SnZrO3 (Cm); ML-r²SCAN; integrated IR intensity (strongest peak) 1076 km/mol
Mn5Si2Bi (I4/mmm, no. 139); ML-r²SCAN; maximum atomic magnetic moment μ_max 3.61 Bohr magnetons
RbAgY2O4 (P-1, no. 2); ML-r²SCAN; net spin moment 0.000 μ_B/atom
Zn7Fe3Si4Pd2 (Cm, no. 8); ML-r²SCAN; minimum unscreened plasma energy over polarizations 1.61 eV
Tl4GaCu2IrS10 (Aea2, no. 41); ML-r²SCAN; energy separation ΔE to the next valence band 0.011 eV
orthorhombic perovskite YScO3(001) deposited on rhombohedral RbHoO2(10-14); ML-r2SCAN+rVV10; interfacial dipole 2.06 eV
Ba5B4UO14 (P4/mnc, no. 128); ML-r²SCAN; glass limit of κ_lat 0.86 W m⁻¹ K⁻¹
AgAs2PS4 (Pmn2_1, no. 31); ML-r²SCAN; largest longitudinal piezoelectric charge coefficient 8.9 pC/N
LiAl3GaTe11As3 (P6_3/mmc, no. 194), at 300 K; ML-r2SCAN+rVV10; specific-heat-weighted anharmonic phonon linewidth in percent of frequency 4.70
NiAt2 (I-42d, no. 122); ML-r2SCAN+rVV10; predicted lowest direct bandgap 1.00 eV
Zn2VRuO6 (R3, no. 146); ML-r2SCAN+U; transverse speed of sound 3.35 km s⁻¹
Zr4Co4Ge7 (I4/mmm, no. 139); ML-r²SCAN; N(EF) 0.454 per eV per atom
ScNi4Al8 (I4/mmm); ML-r²SCAN (remark: probably metallic, and in good metals electrons carry most of the heat); glass limit of κ_lat 1.62 W m⁻¹ K⁻¹
C4H4HgCl4O6 (Pmna, no. 53); ML-r2SCAN+rVV10 shifted to the HSE06 gap; nc(589 nm) 1.71
Ce4N2Se3 (Pnma), at 300 K; ML-r²SCAN; specific-heat-weighted anharmonic phonon linewidth in percent of frequency 1.87
Ti12NbIn2Ga2CO2 (P4mm, no. 99); ML-r²SCAN; net spin moment 0.001 μ_B/atom
La2Nb9Al2Pd8W (P4/mmm, no. 123); ML-r²SCAN; ρ 9.2 g/cm³
Cu2Te3 (R-3m, no. 166); ML-r²SCAN; predicted band gap in the presence of spin-orbit coupling 0.00 eV
Mg2Cu5SnB2 (P4/mbm, no. 127); ML-r²SCAN; avg. Im ε_inter for λ from 800 to 2500 nm 38.8
Ca7Mn2GaNi3Ir (R-3m); ML-r²SCAN; lowest plasma frequency ωp 1.72 eV
Zr3SnO8 (P2, no. 3); ML-HSE06; net spin moment 0.000 μ_B/atom
La2ZrCo16 (Cm, no. 8); ML-r²SCAN; root mean square (RMS) electron velocity on the Fermi surface 2.07 ×10⁵ m/s
Ge2SiAs3 (C2/m); ML-r2SCAN+rVV10; predicted slope of the minimum direct gap vs. ln(V/V0) 3.54 eV
Al2NbO5 (P21/c); ML-r²SCAN; Debye temperature from the mean lattice vibrational frequency 848 K